Surrogate-model predictions

Crystal; Theory; Remark; Work of separation [J/m²]
RbN3(100) [I4/mcm]/Bi2Se3(0001) [R-3m] interface; ML-predicted r2SCAN+rVV10; -; 0.2
YP(100) [Fm-3m]/LaRh(010) [Cmcm] interface; ML-predicted r2SCAN+rVV10; -; 1.5
PtSn2(111) [Fm-3m]/ScAlN2(010) [Pmc2_1] [wurtzite (10-10)] interface; ML-predicted r2SCAN+rVV10; this method failed a lab check: work of separation; 1.3
Ti5Si3(10-10) [P6_3/mcm]/WO3(001) [P4/nmm] interface; ML-predicted r2SCAN+rVV10; this method failed a lab check: work of separation; 2.6